Machine-learning estimates (not simulated directly).

Tl3GdS3 [P21/m]
functional: ML-r²SCAN+rVV10
effective mass of a hole (m*<sub>h</sub>): 0.50 m₀

Y<sub>2</sub>HfN<sub>3</sub> [Fddd], (110) face
functional: ML-RPBE
RPBE-calculated oxygen adsorption energy ΔE_O*: -0.78 eV

La<sub>7</sub>Nb<sub>3</sub>W<sub>4</sub>O<sub>30</sub> [P-1]
functional: ML-DFT (r2SCAN)
effective mass of a hole (m*<sub>h</sub>): 8.6 m₀

amorphous In68Ge24W8 oxide
functional: ML-r²SCAN+rVV10
remark: a learned potential made the glass
formation energy: -1.83 eV/atom

In<sub>x</sub>Ga<sub>1−x</sub>Sb (x = 0.0625)/In<sub>0.5</sub>Ga<sub>0.5</sub>As<sub>0.9375</sub>Sb<sub>0.0625</sub> heterostructure, coherently strained to (110)-oriented InAs
functional: ML-HSE06 + SOC
remark: this method failed a lab check
E<sub>c</sub>(In<sub>0.5</sub>Ga<sub>0.5</sub>As<sub>0.9375</sub>Sb<sub>0.0625</sub>) - E<sub>c</sub>(In<sub>0.0625</sub>Ga<sub>0.9375</sub>Sb): -0.95 eV

Mo<sub>3</sub>S<sub>4</sub>/Si(110) metal-semiconductor junction, with Ge segregated at the interface
functional: ML-DFT (r2SCAN)
interface energy per unit area: 0.84 J m-2

amorphous Ge50Se21Te14S15
functional: ML-DFT (r2SCAN)
remark: a learned potential made the glass
ε<sub>s</sub>: 22.6

LaNi2Al [Pmmn]
functional: ML-DFT (r2SCAN)
ω<sub>p</sub>: 3.80 eV

GaP/ZnS0.5625Te0.4375 on AlAs0.875Sb0.125(001)
functional: ML-HSE06 + SOC
remark: this method failed a lab check
E<sub>c</sub>(ZnS<sub>0.5625</sub>Te<sub>0.4375</sub>) - E<sub>c</sub>(GaP): 0.43 eV

ScGa<sub>2</sub>S<sub>4</sub> [Imma]
functional: ML-DFT (r2SCAN)
ω<sub>p</sub>: 3.01 eV

Y<sub>2</sub>Mo<sub>3</sub>Ga [P6<sub>3</sub>/mmc], (0001) face
functional: ML-DFT (r2SCAN)
workfunction: 2.96 eV

Zr2Ni2Zn3 [C2/m]
functional: ML-DFT (r2SCAN)
estimated bandgap energy: 0.00 eV